Estimates for ideal, clean interfaces

* K2SiF6(110) on top of cubic La2O3(110): ML-predicted r²SCAN+rVV10 work of separation 0.56 J/m²
* ScAlO3(100) on top of BeS(100): ML-predicted r²SCAN+rVV10 work of separation 1.63 J/m²
* PdCoO2(01-12) on top of MoP(0001): ML-predicted r²SCAN+rVV10 work of separation 3.57 J/m²
* Ag2SeO4(011) on top of MoSe2(0001): ML-predicted r²SCAN+rVV10 work of separation 0.49 J/m²